Surrogate-model predictions

{"compound": "YRh2(100)/Cd(10-11) interface", "method": "ML-r2SCAN+rVV10", "work of separation [J m⁻²]": 2.8}
{"compound": "Ca(111)/Si-ended Mo5Si3(110)", "method": "ML-r2SCAN+rVV10", "remark": "this method has passed no lab check, and failed one on pairs that react", "work of separation [J m⁻²]": 2.3}
{"compound": "V3B4(001)/tetragonal PbTiO3(210) interface", "method": "ML-r2SCAN+rVV10", "remark": "this method failed a lab check: work of separation", "work of separation [J m⁻²]": 2.9}
{"compound": "PtTe(0001)/BaCu2O2(100) interface", "method": "ML-r2SCAN+rVV10", "remark": "this method failed a lab check: work of separation", "work of separation [J m⁻²]": 0.7}
{"compound": "NaBr(100)/SrSi6N8(100) interface", "method": "ML-r2SCAN+rVV10", "work of separation [J m⁻²]": 0.6}
{"compound": "Ta(110)/Mo5Si3(101)", "method": "ML-r2SCAN+rVV10", "remark": "this method has passed no lab check, and failed one on pairs that react", "work of separation [J m⁻²]": 4.8}
{"compound": "P4/nmm HfSiS(001) on I4/mmm Sr4As2O(001)", "method": "ML-r2SCAN+rVV10", "remark": "this method failed a lab check: work of separation", "work of separation [J m⁻²]": 0.5}
{"compound": "LuS(100)/WO3(001) interface", "method": "ML-r2SCAN+rVV10", "remark": "this method failed a lab check: work of separation", "work of separation [J m⁻²]": 2}
{"compound": "MoSi2(001)/SiO2(001) [P41212] interface", "method": "ML-r2SCAN+rVV10", "remark": "this method failed a lab check: work of separation", "work of separation [J m⁻²]": 2}
{"compound": "Ni5Ge3(100)/SnO2(110) interface", "method": "ML-r2SCAN+rVV10", "remark": "this method failed a lab check: work of separation", "work of separation [J m⁻²]": 2}
{"compound": "BaZrN2(001)/CuGaS2(110) interface", "method": "ML-r2SCAN+rVV10", "work of separation [J m⁻²]": 0.6}
{"compound": "NaN3(01-12)/TiO2(101) [I41/amd] interface", "method": "ML-r2SCAN+rVV10", "work of separation [J m⁻²]": 0.6}